Surrogate-model predictions

compound; space group; case; method; remark; result
2H-WSe2; P63/mmc; Fe on W's site next to Re on W's site; ML-HSE; shallow levels aren't counted; transition level above valence band (+1/-1) 0.64 eV
theta-Al₂O₃; -; nitrogen-on-oxygen substitution complexed with chromium in an interstitial position (N_O–Crᵢ); ML-HSE; shallow levels aren't counted; transition level above valence band (0/-1) 5.67 eV
wurtzite GaN; P6₃mc; phosphorus-on-gallium substitution complexed with chlorine in an interstitial position (P_Ga–Clᵢ); ML-estimated HSE; -; binding energy (positive if they attract) (P_Ga(+2) + Cl_i(-1) → P_Ga–Cl_i(+1)) 1.49 eV
AlAs; F-43m; Cl migration by the vacancy mechanism, zinc-blende, on As's site, paired with a vacancy of As, charge -1; ML-predicted HSE; -; migration barrier 2.77 eV
cubic GaP; -; germanium-on-gallium substitution complexed with a missing gallium atom (Ge_Ga–v_Ga); ML-HSE; -; binding energy (positive if they attract) (Ge_Ga(+1) + v_Ga(-3) → Ge_Ga–v_Ga(-2)) 1.09 eV
CdTe; F-43m; C migration by the vacancy mechanism, zinc-blende, on Te's site, paired with a vacancy of Te, charge 0; ML-predicted HSE; -; migration barrier 1.73 eV
tetragonal ZrO₂; P4₂/nmc; Alᵢ migration, charge state +1; estimated r²SCAN; -; migration barrier 1.8 eV
β-Ga₂O₃; C2/m; calcium-on-gallium substitution complexed with beryllium in an interstitial position (Ca_Ga–Beᵢ); estimated HSE; -; binding energy (positive if they attract) (Ca_Ga(0) + Be_i(+2) → Ca_Ga–Be_i(+2)) 0.54 eV
3C-SiC; F-43m; F on Si's site next to interstitial vanadium (V, which isn't a vacancy); ML-estimated HSE; -; binding energy (positive if they attract) (F_Si(+1) + vanadium_i(+1) → F_Si–vanadium_i(+2)) 2.4 eV
quartz (SiO₂); P3₂21; hafnium-on-silicon substitution complexed with a phosphorus-on-oxygen substitution (Hf_Si–P_O); ML-predicted HSE; shallow levels aren't counted; transition level above valence band (+1/0) 3.17 eV
zinc blende Si₀.₅Ge₀.₅; F-43m; potassium in an interstitial position complexed with potassium in an interstitial position (Kᵢ–Kᵢ), ordered alloy; ML-HSE; -; binding energy (positive if they attract) (K_i(+1) + K_i(+1) → K_i–K_i(+2)) -0.23 eV
α-quartz GeO2; P3121; La on Ge's site next to P on Ge's site; estimated HSE; -; binding energy (positive if they attract) (between neutral defects) 4.99 eV
InGaZnO₄; P2/m; zirconium-on-zinc substitution complexed with chromium in an interstitial position (Zr_Zn–Crᵢ), ordered alloy; surrogate HSE; -; binding energy (positive if they attract) (Zr_Zn(+2) + Cr_i(+2) → Zr_Zn–Cr_i(+4)) -1.16 eV
diamond-cubic Ge; Fd-3m; La on Ge's site next to interstitial C; ML-estimated HSE; -; binding energy (positive if they attract) (La_Ge(0) + C_i(+1) → La_Ge–C_i(+1)) 1.18 eV
ordered Hf₀.₅Zr₀.₅O₂; Pc; missing zirconium atom complexed with iron in an interstitial position (v_Zr–Feᵢ), ordered alloy; ML-HSE; -; binding energy (positive if they attract) (v_Zr(-2) + Fe_i(+3) → v_Zr–Fe_i(+1)) 4.12 eV
C; Fd-3m; Mg on C's site next to interstitial O; ML-estimated HSE; shallow levels aren't counted; transition level below conduction band (0/-1) 2.14 eV
Si-I; -; substitutional molybdenum complexed with substitutional nitrogen (Mo_Si–N_Si); ML-predicted HSE; -; binding energy (positive if they attract) (Mo_Si(0) + N_Si(0) → Mo_Si–N_Si(0)) 1.86 eV
zircon-type HfSiO₄; I4₁/amd; oxygen-vacancy-assisted migration of oxygen-site arsenic, charge state +1; ML-r²SCAN; -; migration barrier 2.96 eV
wurtzite AlN; P6₃mc; arsenic-on-nitrogen substitution complexed with a tin-on-aluminum substitution (As_N–Sn_Al); estimated HSE; -; binding energy (positive if they attract) (between neutral defects) 0.58 eV
monoclinic HfO₂; P2₁/c; indium-on-hafnium substitution complexed with a niobium-on-hafnium substitution (In_Hf–Nb_Hf); ML-HSE; -; binding energy (positive if they attract) (In_Hf(-1) + Nb_Hf(0) → In_Hf–Nb_Hf(-1)) 0.07 eV
sinoite (Si₂N₂O); -; carbon in an interstitial position complexed with hydrogen in an interstitial position (Cᵢ–Hᵢ); ML-estimated HSE; -; binding energy (positive if they attract) (C_i(0) + H_i(-1) → C_i–H_i(-1)) 2.85 eV
wurtzite ZnO; P6₃mc; Moᵢ migration, charge state +3; ML-predicted HSE; -; migration barrier 1.34 eV
BeO; P63mc; Re migration by the interstitial mechanism, wurtzite, charge +1; ML-predicted r²SCAN; -; migration barrier 1.85 eV
ZB GaAs; -; zirconium-on-gallium substitution complexed with iron in an interstitial position (Zr_Ga–Feᵢ); ML-estimated HSE; -; binding energy (positive if they attract) (Zr_Ga(+1) + Fe_i(+1) → Zr_Ga–Fe_i(+2)) -0.2 eV
rutile SnO2; P42/mnm; Ca on Sn's site next to interstitial H; ML-predicted HSE; -; binding energy (positive if they attract) (Ca_Sn(-2) + H_i(+1) → Ca_Sn–H_i(-1)) 1.4 eV
rutile (TiO₂); -; calcium-on-titanium substitution complexed with chromium in an interstitial position (Ca_Ti–Crᵢ); ML-predicted HSE; -; binding energy (positive if they attract) (Ca_Ti(-2) + Cr_i(+2) → Ca_Ti–Cr_i(0)) 0.43 eV
CaF₂; Fm-3m; arsenic-on-fluorine substitution complexed with a silicon-on-fluorine substitution (As_F–Si_F); estimated HSE; -; binding energy (positive if they attract) (As_F(+3) + Si_F(+5) → As_F–Si_F(+8)) -1.16 eV
rhombohedral perovskite LaAlO₃; -; sodium-on-aluminum substitution complexed with a silicon-on-lanthanum substitution (Na_Al–Si_La); ML-predicted HSE; shallow levels aren't counted; transition level above valence band (+2/+1) 0.37 eV
InP; F-43m; Ti migration by the interstitial mechanism, zinc-blende, charge +1; ML-r²SCAN; -; migration barrier 1.33 eV
MgO; Fm-3m; Hf on Mg's site next to Ti on Mg's site; ML-predicted HSE; shallow levels aren't counted; transition level above valence band (+1/0) 5.75 eV
Rh; Fm-3m; vanadium migration by the vacancy mechanism, fcc, on Rh's site, paired with a vacancy of Rh; ML-predicted r²SCAN; -; migration barrier 1.64 eV
2H-MoS2; P63/mmc; Be on Mo's site next to Ta on Mo's site; estimated HSE; shallow levels aren't counted; transition level above valence band (-2/-3) 1.14 eV